compound & symmetry & system & method & remark & result \\
\hline
YMgGe & Pnma & - & ML-DFT (PBEsol) & - & bulk resistivity at room temperature 43.6 micro-ohm cm \\
HfNb$_{2}$O$_{5}$ & P-1 & - & ML-r2SCAN meta-GGA & - & K$_{0}$ 176 GPa \\
ZnF2 & P42/mnm & F migration by the interstitial mechanism, charge: -1, path: the easiest & ML-r²SCAN on a learned potential's paths & - & barrier height for migration 0.03 eV \\
HoPbF$_{7}$ & P2$_{1}$ & - & ML-r²SCAN0 & - & static ε$_{r}$ 7.3 \\
In$_{8}$As$_{2}$Au$_{2}$Se$_{5}$S$_{5}$ & Cm & - & ML-r²SCAN+rVV10 & - & estimated bandgap energy 0.40 eV \\
Hf$_{3}$Ir$_{4}$Si$_{4}$ & Immm & neutral Hf monovacancy (V$_\text{Hf}$), Hf-rich & ML-r2SCAN meta-GGA & - & formation energy 3.64 eV \\
junction between AlGaAs (Al content 43.75%) and Zn$_{0.6875}$Mg$_{0.3125}$S$_{0.5625}$Se$_{0.4375}$ on a (001) GaAs substrate & - & - & ML-HSE06+SOC & this method failed a lab check & valence band offset of Al$_{0.4375}$Ga$_{0.5625}$As with respect to Zn$_{0.6875}$Mg$_{0.3125}$S$_{0.5625}$Se$_{0.4375}$ 1.30 eV \\
AcYSeS5 & Aem2 & - & ML-r²SCAN, averaged at 300 K, over all directions & - & avg. m$_{h}$* 0.67 m0 \\
junction between β-(Al$_{0.75}$In$_{0.25}$)$_{2}$O$_{3}$ and β-AlGaO$_{3}$ on a (−201) β-Al$_{1.5}$Ga$_{0.5}$O$_{3}$ substrate & - & - & an ML model of a dielectric-dependent hybrid+SOC & this method failed a lab check & conduction band offset of β-AlGaO$_{3}$ with respect to β-Al$_{1.5}$In$_{0.5}$O$_{3}$ 0.03 eV \\
Al4(P2S6)3 & C2 & Br on S's site, in the growth that favours it most & ML-r²SCAN+rVV10 with HSE06 band edges & further charges may be stable & formation energy for E$_{F}$ in the middle of the band gap 1.50 eV \\
(011) DyTiNi$_{11}$ surface & Imm2 & - & ML-RPBE & - & ΔE_CH$_{3}$* (RPBE) 0.30 eV \\
CoInGaO$_{4}$ & Imma & - & ML-r²SCAN+U and HSE06 & - & static ε$_{r}$ 10.0 \\
amorphous As$_{5}$Se$_{47}$Si$_{6}$W$_{42}$ & - & - & ML-r2SCAN meta-GGA & a learned potential made the glass & static relative permittivity 14.5 \\
gallium(010)/ML germanium selenide junction & - & - & ML-r²SCAN+rVV10 with HSE06 band edges & this method failed a lab check & φ$_{Bn}$ 0.94 eV \\
ordered In$_{0.4}$Al$_{0.6}$P & C2 & - & ML-r²SCANh & - & ion-clamped dielectric constant 7.93 \\
body-centered cubic columbium & - & isolated Ga solute atom & ML-r2SCAN meta-GGA & - & ΔH$_{sol}$ (elemental solute reference) -0.79 eV \\
amorphous Si$_{0.65}$Al$_{0.19}$Mg$_{0.16}$O$_{1.745}$ & - & - & ML-r2SCAN meta-GGA & a learned potential made the glass & per-atom formation energy -2.95 eV per atom \\
lanthanum oxide (0001) with a platinum(001) overlayer & - & - & ML-r²SCAN+rVV10 & this method failed a lab check & interfacial cleavage energy 1.46 J/m^2 \\
CoPtCl$_{6}$ & Fm-3m & - & ML-r²SCAN+U+rVV10 and HSE06 & - & static ε$_{r}$ 5.65 \\
(001) Ac$_{4}$Ni$_{2}$Zn$_{3}$ surface & C2/m & - & ML-r2SCAN meta-GGA & - & vacuum work function 2.74 eV \\
(010) AcCuTe$_{2}$O$_{7}$ surface & Ama2 & from the bulk band edges & ML-HSE06 hybrid DFT & - & IP 6.04 eV \\
Cs$_{2}$Na$_{2}$SbPb$_{3}$Cl$_{13}$ & R3 & - & ML-r²SCAN+rVV10 & - & valence-band hole effective mass 0.91 m0 \\
Cd$_{3}$Pb deposited on a-Al$_{2}$O$_{3}$, interfacial oxygen 7 nm⁻² & - & - & ML-r2SCAN meta-GGA & a learned potential made the glass & unrelaxed W$_{sep}$ 2.62 J/m^2 \\
NiNbSbO$_{6}$ & P4$_{2}$nm & neutral O monovacancy (V$_\text{O}$), O-rich & ML-r2SCAN meta-GGA & - & formation energy 3.67 eV \\